Estimates, from a fitted model

For each compound: ML-estimated bulk modulus K [GPa]; ML-estimated Debye temperature [kelvins]; ML-estimated volume per atom [Å³/atom]
H3O is 6.7 300 8.6
FeNiReRu is 265 416 12.7
S4SbSm is 47.0 244 24
NiO7S2 is 49.0 461 11.9
KO3Os (Pnma) is 140 418 12.6
EuGa12Pd3Sn3S16 is 53 261 22
Mo3Sb5.8Te1.2 (Im-3m) is 111 274 22
As2CeLi2O8 is 62 398 13.2